Surrogate-model predictions

tetragonal Ag2BaGeS4(110) with a cubic Yb(110) overlayer
functional: surrogate r2SCAN+rVV10
remark: this method failed a lab check: work of separation
W_sep: 2.17 J/m^2

rhombohedral KTbS2(0001) with a hexagonal YSi2(11-20) overlayer
functional: surrogate r2SCAN+rVV10
remark: this method failed a lab check: work of separation
W_sep: 0.36 J/m^2

cubic TiIr3(110) with a tetragonal TiAl(101) overlayer
functional: surrogate r2SCAN+rVV10
W_sep: 5.13 J/m^2

cubic VTc(110) with a hexagonal Os(0001) overlayer
functional: surrogate r2SCAN+rVV10
W_sep: 6.56 J/m^2

C2/m TaAs2(20-1) on R-3m RbDyO2(10-11)
functional: surrogate r2SCAN+rVV10
remark: this method failed a lab check: work of separation
W_sep: 0.71 J/m^2

cubic TiN(100) with an orthorhombic NbB(010) overlayer
functional: surrogate r2SCAN+rVV10
W_sep: 2.57 J/m^2

I4/mmm Y2BiO2(001) on Pm-3n Mo3Ga(100)
functional: surrogate r2SCAN+rVV10
W_sep: 2.69 J/m^2

cubic ErMg(111) with a cubic TmMg(100) overlayer
functional: surrogate r2SCAN+rVV10
W_sep: 2.27 J/m^2